Approximate values from a learned model for real and hypothetical materials (not first-principles results):

* IrGa contact to Ge(100): ML-r²SCAN interface energy 0.61 J/m²
* Rh2Si contact to GaP(110): ML-r²SCAN interface energy 0.79 J/m²
* K contact to InGaAs2(110): ML-r²SCAN interface energy -0.42 J/m²
* Ti3SiC2 contact to BeTe(001): ML-r²SCAN interface energy -0.68 J/m²
* TaIr3 on AlGaN2(10-10): ML-r²SCAN interface energy 2.48 J/m²
* ScRe2 contact to AlAs(001): ML-r²SCAN interface energy 0.58 J/m²
* ZrGe contact to 4H-SiC(000-1): ML-r²SCAN interface energy 1.98 J/m²
* PdTe contact to O-terminated diamond(110): ML-r²SCAN interface energy 2.06 J/m²